* melt-quenched amorphous Zn–Te–Se (9 at.% Zn, 56 at.% Te and 35 at.% Se): ML-r²SCAN+rVV10 (remark: a learned potential made the glass) mean coordination number 2.4
* melt-quenched amorphous Ag–In–Si–Se (19 at.% Ag, 12 at.% In, 14 at.% Si and 55 at.% Se): ML-r²SCAN+rVV10 (remark: a learned potential made the glass) mean coordination number 3.7
* a-Fe–Co–Ta–B (43 at.% Fe, 23 at.% Co, 20 at.% Ta and 14 at.% B): ML-r²SCAN (remark: a learned potential made the glass) mean coordination number 12.2
* amorphous C84B8Si8 at 3.046 g/cm³: ML-r²SCAN+rVV10 (remark: a learned potential made the glass; the potential biases the coordination) mean coordination number 3.8
* amorphous In13Ag67Se20: ML-r²SCAN+rVV10 (remark: a learned potential made the glass) mean coordination number 7.9
* amorphous Mg21Te67S12: ML-r²SCAN+rVV10 (remark: a learned potential made the glass) mean coordination number 3.1
* melt-quenched amorphous SiCN (atomic ratio Si:C:N = 24:33:43, 3.053 g/cc): ML-r²SCAN+rVV10 (remark: a learned potential made the glass; the potential biases the coordination) mean coordination number 3.3
* melt-quenched amorphous As–Sb–Te (35 at.% As, 4 at.% Sb and 61 at.% Te): ML-r²SCAN+rVV10 (remark: a learned potential made the glass) mean coordination number 2.5
* melt-quenched amorphous HfB (atomic ratio Hf:B = 40:60, 2.421 g/cc): ML-r²SCAN+rVV10 (remark: a learned potential made the glass; the potential biases the coordination) mean coordination number 6.9
* melt-quenched amorphous Ge–As–S (23 at.% Ge, 40 at.% As and 37 at.% S): ML-r²SCAN+rVV10 (remark: a learned potential made the glass) mean coordination number 2.9
* melt-quenched amorphous Zr–Te–S (40 at.% Zr, 22 at.% Te and 38 at.% S): ML-r²SCAN+rVV10 (remark: a learned potential made the glass) mean coordination number 5.8
* melt-quenched amorphous Zr–H (59 at.% Zr and 41 at.% H, 2.375 g/cc): ML-r²SCAN+rVV10 (remark: a learned potential made the glass; the potential biases the coordination) mean coordination number 8.0